## amorphous Sr92Hf8 oxide
ML-r²SCAN results
remark: a learned potential made the glass
dielectric constant κ (static): 14.1

## amorphous Zr41Lu59
ML-r²SCAN results
remark: a learned potential made the glass
dielectric constant κ (static): 16.5